## Sb₁₀H₁₀Br₂CdN₂ (Pnnm)
ML-r2SCAN+rVV10 shifted to the HSE06 gap results
birefringence Δn at 589 nm: 0.76

## AcAsSe (Pnma)
ML-r2SCAN shifted to the HSE06 gap results
birefringence Δn at 589 nm: 0.55

## H₂₁Se₁₈Br₂ClO₉ (P2₁)
ML-r2SCAN+rVV10 shifted to the HSE06 gap results
birefringence Δn at 589 nm: 0.27

## InAsS3 (P-31m)
ML-r2SCAN+rVV10 shifted to the HSE06 gap results
birefringence Δn at 589 nm: 0.58

## Si₃Ir₂S₃ (R-3)
ML-r2SCAN shifted to the HSE06 gap results
birefringence Δn at 589 nm: 0.0245

## CsKPb₂Cl₆ (R3)
ML-r2SCAN+rVV10 shifted to the HSE06 gap results
birefringence Δn at 589 nm: 0.0233

## Ta₄TlZn₂Rh₅S₂₀ (C2/m)
ML-r2SCAN shifted to the HSE06 gap results
birefringence Δn at 589 nm: 0.46

## Sr3NiNb2O9 (P-1)
ML-r2SCAN+U shifted to the HSE06 gap results
birefringence Δn at 589 nm: 0.0175

## RbCeMnTe₃ (Cmcm)
ML-r2SCAN+rVV10 shifted to the HSE06 gap results
birefringence Δn at 589 nm: 0.213

## C13H9Fe2NSe6S (P-1)
ML-r2SCAN+rVV10 shifted to the HSE06 gap results
birefringence Δn at 589 nm: 0.47

## CsInAl₂Br₈ (R-3)
ML-r2SCAN+rVV10 shifted to the HSE06 gap results
birefringence Δn at 589 nm: 0.0079

## N₂₁H₁₈Al (P-1)
ML-r2SCAN+rVV10 shifted to the HSE06 gap results
birefringence Δn at 589 nm: 0.237